Machine-learning estimates, not calculations

estimated r2SCAN+rVV10 gives Au(111)/VN(001) (remark: this method has passed no lab check, and failed one on pairs that react) a work of separation of 1.5 J/m².

estimated r2SCAN+rVV10 gives Ti2GaC(0001) grown on Li2Te(111) (remark: this method failed a lab check: work of separation) a work of separation of 1.3 J/m².

estimated r2SCAN+rVV10 gives Au(100) grown on MnTe(10-10) (remark: this method failed a lab check: work of separation) a work of separation of 1.1 J/m².

estimated r2SCAN+rVV10 gives Zr(0001) on TiSi2(111) (C54 structure) (remark: this method has passed no lab check, and failed one on pairs that react) a work of separation of 3.7 J/m².

estimated r2SCAN+rVV10 predicts that Y2C(0001) grown on Cu2CdSnTe4(001) (remark: this method failed a lab check: work of separation) has a work of separation of 2.1 J/m².

estimated r2SCAN+rVV10 predicts that Ir(111) grown on CaTi2O4(021) has a work of separation of 3.9 J/m².

estimated r2SCAN+rVV10 gives Au(100) grown on AuBr(001) (remark: this method failed a lab check: work of separation) a work of separation of 0.5 J/m².

estimated r2SCAN+rVV10 predicts that CdSnAs2(110) grown on cubic C(110) has a work of separation of 2.4 J/m².

estimated r2SCAN+rVV10 gives Cmcm YGe(010) on I4/mmm OsAl2(001) (remark: this method failed a lab check: work of separation) a work of separation of 2.2 J/m².

estimated r2SCAN+rVV10 gives YSb(100) grown on AgLaOS(102) (remark: this method failed a lab check: work of separation) a work of separation of 0.8 J/m².

estimated r2SCAN+rVV10 predicts that LaRu2(110) grown on Ti5Al2C3(0001) has a work of separation of 4.2 J/m².

estimated r2SCAN+rVV10 predicts that Cmcm ScGe(010) on Fm-3m GeTe(111) (remark: this method failed a lab check: work of separation) has a work of separation of 1.1 J/m².

estimated r2SCAN+rVV10 predicts that ScNbO4(110) grown on Mg3Nb6O11(11-20) has a work of separation of 1.6 J/m².

estimated r2SCAN+rVV10 gives F-43m AlP(110) on P-3m1 CaMg2N2(0001) a work of separation of 1.1 J/m².

estimated r2SCAN+rVV10 predicts that Ta3N5(001) grown on Sr2Si(100) has a work of separation of 1.8 J/m².

estimated r2SCAN+rVV10 gives Cu2HgSiTe4(001) grown on KH(100) a work of separation of 0.6 J/m².